# Properties predicted by machine learning for real and hypothetical materials

| Formula | Space group | System | Method | Remark | Result |
|---|---|---|---|---|---|
| Sc3SiTe2 | I4/mmm | (001) facet | ML-DFT-r2SCAN | - | workfunction 3.77 eV |
| film of Re(0001) on α-silicon nitride-type Si3N4(10−10) | - | - | ML-r2SCAN+rVV10 | this method failed a lab check | work of separation (WoS) 2.72 J m-2 |
| crystalline Hf3TaN4 on amorphous Al2O3 | - | - | ML-DFT-r2SCAN | a learned potential made the glass; this method failed a lab check | effective work function of the metal on the dielectric 4.93 eV |
| Sm3YSb2Te3S6 | P-1 | - | ML-DFT-r2SCAN | - | modulus of elasticity in shear 22.3 GPa |
| As2Os2O9 | Cc | - | ML-DFT-r2SCAN | - | optical dielectric constant 7.47 |
| Co3TcN | Pm-3m | (100) facet | ML-RPBE | - | E_ad of N using RPBE -0.75 eV |
| Os3Rh in contact with amorphous Al2O3 | - | - | ML-DFT-r2SCAN | a learned potential made the glass; this method failed a lab check | effective work function of the metal on the dielectric 4.68 eV |
| amorphous TaGeS (atomic ratio Ta:Ge:S = 25:3:72) | - | - | ML-r2SCAN+rVV10 | a learned potential made the glass | material density 5.24 g cm⁻³ |
| TlHgBrF2 | P2_1/m | - | ML-DFT-HSE06 | - | estimated band gap 2.84 eV |
| Y2SiO5(20-1) covered by GaSb(100) | - | - | ML-r2SCAN+rVV10 with HSE06 band edges | - | barrier height for holes going from the film to the substrate 4.37 eV |
| amorphous Si0.9Ga0.1O0.43N1.01 on GaN | - | - | ML-r2SCAN with hybrid band edges | a learned potential made the glass; this method failed a lab check | CBO (barrier for electrons) 2.36 eV |
| La2H4Se | R-3m | - | ML-DFT-r2SCAN | - | valence-band hole effective mass 0.56 m0 |
| amorphous GaSbTeSe (atomic ratio Ga:Sb:Te:Se = 15:11:67:7) | - | - | ML-r2SCAN+rVV10 | a learned potential made the glass | material density 5.57 g cm⁻³ |
| Mn4SiAlC2 | P-6m2 | neutral V(Si), silicon chemical potential at its upper limit | ML-DFT-r2SCAN | - | formation energy E_f 1.23 eV |
| Sr3MoO6 | I4_1/a | - | ML-r2SCAN+U | - | modulus of elasticity in shear 43.8 GPa |
| amorphous Mg61Al35Ti4 oxide | - | - | an ML model of a learned potential | - | mass density ρ_m 2.96 g cm⁻³ |
| monolayer WSSe (Se side down) on Ti3C2Cl2 | - | - | ML-r2SCAN+rVV10 with HSE06 band edges | this method failed a lab check | n-type barrier height 1.35 eV |
| Fe11HgO9F16 | Fmmm | - | ML-DFT-HSE06 | - | estimated band gap 2.11 eV |
| amorphous Y21.2Al10.4Si6.9O61.4 | - | - | ML-r2SCAN+rVV10 | a learned potential made the glass | Young's modulus of elasticity 111 GPa |
| film of La2Sb on c-BN(110) | - | - | ML-r2SCAN with HSE06 band edges | this method failed a lab check | n-type barrier height 2.30 eV |
| Ba2HfO4 | P-3m1 | neutral V(O), oxygen chemical potential at its upper limit | ML-DFT-r2SCAN | - | formation energy E_f 6.39 eV |
| amorphous Pb31.9Lu9.6Si4.1O54.4 | - | - | ML-r2SCAN+rVV10 | a learned potential made the glass | formation energy per atom (E_form) -2.01 eV per atom |
| amorphous Ta–Hf–O–N (23 at.% Ta, 9 at.% Hf, 53 at.% O and 15 at.% N) | - | - | ML-r2SCAN with HSE06's shift | a learned potential made the glass; this method failed a lab check | estimated optical gap E_opt from Tauc extrapolation 3.66 eV |
| Al2HfS5 | Cmc2_1 | - | ML-r2SCAN+rVV10 | - | bulk modulus B_0 35.0 GPa |